Properties predicted by machine learning for possibly hypothetical materials (not simulated directly)

Formula; Functional; Remark; n-type Schottky barrier [eV]
bismuth telluride monolayer/zirconium carbide (100); ML-r²SCAN+rVV10 with HSE06 band edges; this method failed a lab check; -0.75
α-In2Se3 monolayer (tetrahedral indium down)/indium (101); ML-r²SCAN+rVV10 with HSE06 band edges; this method failed a lab check; 0.15
bismuth telluride monolayer/thallium (10-10); ML-r²SCAN+rVV10 with HSE06 band edges; this method failed a lab check; -0.81
WSi2N4 monolayer/rhenium (10-10); ML-r²SCAN+rVV10 with HSE06 band edges; this method failed a lab check; 0.76